{"formula": "SnSeS", "sg": "P-1, No. 2", "xc": "ML-r2SCAN+rVV10", "bulk modulus K [GPa]": 25}
{"formula": "melt-quenched amorphous zirconium niobium barium oxide (Nb/(Zr+Nb+Ba) = 0.44, Ba/(Zr+Nb+Ba) = 0.1)", "xc": "ML-r2SCAN+rVV10", "remark": "a learned potential made the glass", "mass density ρ_m [g/cc]": 5.1}
{"formula": "MnNi6Sb4", "sg": "P-6m2, No. 187", "xc": "ML-DFT (r2SCAN)", "predicted energy gap [eV]": 0.0}
{"formula": "Rb2Sn(SeO4)2", "sg": "P-3m1, No. 164", "case": "Se–Rb antisite pair, charge: 0", "xc": "ML-DFT (r2SCAN)", "energy cost of swapping two nearby atoms [eV]": 4.4}
{"formula": "P42/nmc ZrO2(101) on C2/c BiVO4(11-1)", "xc": "ML-r2SCAN+rVV10", "remark": "this method failed a lab check", "interface separation energy [J m⁻²]": 0.9}
{"formula": "NaThAgAs2", "sg": "P3m1", "case": "(0001) surface", "xc": "ML-DFT (r2SCAN)", "surface energy σ [J m⁻²]": 0.4}
{"formula": "amorphous Ti62Zr22Mg16 oxynitride with 50% N", "xc": "ML-r2SCAN+rVV10", "remark": "a learned potential made the glass", "Young's modulus (Y) [GPa]": 151}
{"formula": "melt-quenched amorphous AlHfMgSiON (20.4 at.% Al, 13.9 at.% Hf, 7 at.% Mg, 2.2 at.% Si, 30 at.% O and 26.6 at.% N)", "xc": "ML-r2SCAN with HSE06's shift", "remark": "a learned potential made the glass; this method failed a lab check", "predicted Tauc gap energy E_T [eV]": 3.9}
{"formula": "melt-quenched amorphous Ag-Se-Ni (35 at.% Se and 30 at.% Ni, balance Ag)", "xc": "ML-r2SCAN+rVV10", "remark": "a learned potential made the glass", "energy of formation from the elements [eV atom⁻¹]": 0.0}
{"formula": "Ca8Si3Ge", "sg": "C2/c", "xc": "ML-DFT (r2SCAN)", "remark": "without LO-TO splitting", "top zone-centre optical mode [cm⁻¹]": 291}
{"formula": "amorphous P67As29Zn4 oxide", "xc": "ML-r2SCAN+rVV10", "remark": "a learned potential made the glass", "energy of formation from the elements [eV atom⁻¹]": -2.0}
{"formula": "Ti4ZnIn3(112) surface", "sg": "P4/mmm, No. 123", "xc": "ML-DFT (r2SCAN)", "work function [eV]": 4.2}
{"formula": "BiAlTe(210) surface", "sg": "Pnma, No. 62", "xc": "ML-DFT (r2SCAN)", "valence band maximum below the vacuum level [eV]": 5.2}
{"formula": "BaCa4Hf2Se10S", "sg": "Pm, No. 6", "xc": "ML-r2SCAN+rVV10", "ΔH_f [eV atom⁻¹]": -1.8}
{"formula": "ScKr2F7", "sg": "P4mm, No. 99", "xc": "ML-hybrid DFT (HSE06)", "ε_inf": 2.3}
{"formula": "Mg2GaSbN4", "sg": "Pmn21", "case": "Ta on Mg's site", "xc": "ML-r2SCAN with HSE06 band edges", "remark": "further charges may be stable", "transition level ε(0/+) measured from the VBM [eV]": 2.6}
{"formula": "Pd3Cu", "sg": "Pmmm, No. 47", "xc": "ML-DFT-PBEsol", "resistivity ρ at 300 K [μΩ-cm]": 7}
{"formula": "Be4As2Te", "sg": "P42/nmc", "case": "Be migration by the interstitial mechanism, charge: 3, path: the easiest", "xc": "ML-HSE06 on a learned potential's paths", "E_mig [eV]": 0.5}
{"formula": "CsCdBr2Cl", "sg": "P4/mmm, No. 123", "xc": "ML-r2SCAN+rVV10", "bulk modulus K [GPa]": 34}
{"formula": "amorphous Ni42Hf36Si22 oxynitride with 7% N", "xc": "ML-r2SCAN+rVV10", "remark": "a learned potential made the glass", "Young's modulus (Y) [GPa]": 117}
{"formula": "BaHf2CuAs4(010) surface", "sg": "Cmcm, No. 63", "xc": "ML-DFT (r2SCAN)", "surface energy σ [J m⁻²]": 0.6}
{"formula": "SiGe(110)–Be4B interface", "xc": "ML-DFT (r2SCAN)", "interfacial energy γ [J m⁻²]": 1.4}
{"formula": "face-centered cubic platinum", "case": "Au in dilute solid solution", "xc": "ML-DFT (r2SCAN)", "heat of solution with respect to the pure elemental solute [eV]": 0.2}
{"formula": "Cs6PbMgSc4S12", "sg": "P-1, No. 2", "xc": "ML-GW (G0W0@r2SCAN)", "predicted energy gap [eV]": 2.0}
{"formula": "melt-quenched amorphous Se-Si-Sb (31 at.% Si and 12 at.% Sb, balance Se)", "xc": "ML-hybrid DFT (HSE06)", "remark": "a learned potential made the glass", "predicted band gap excluding tail states [eV]": 2.4}
{"formula": "Mg3RhSn", "sg": "Cmcm, No. 63", "xc": "ML-DFT (r2SCAN)", "predicted energy gap [eV]": 0.0}
{"formula": "Cu2Tl", "sg": "Pca21", "case": "(111) surface", "xc": "ML-r2SCAN+rVV10", "surface energy σ [J m⁻²]": 1.0}
{"formula": "Mn2O(PO4)2", "sg": "P-1, No. 2", "xc": "ML-hybrid DFT (HSE06)", "predicted energy gap [eV]": 2.3}
{"formula": "LiO(10-12) grown on Mg(10-10), coincidence cell 2", "xc": "ML-r2SCAN+rVV10", "remark": "this method failed a lab check", "interface separation energy [J m⁻²]": 5.3}
{"formula": "amorphous Sn54Ge29Ga17 oxide", "xc": "ML-r2SCAN+rVV10", "remark": "a learned potential made the glass", "Young's modulus (Y) [GPa]": 108}
{"formula": "CdGa4Sb4Se", "sg": "R3m, No. 160", "case": "substitutional N on the Se site (NSe)", "xc": "ML-hybrid DFT (HSE06)", "remark": "further charges may be stable", "transition level ε(−/0) measured from the VBM [eV]": 0.0}
{"formula": "In0.375Al0.625As0.125P0.875/AlAs heterojunction grown on InP(001)", "xc": "ML-HSE06 + SOC", "remark": "this method failed a lab check", "valence band offset of the first layer with respect to the second layer [eV]": -0.1}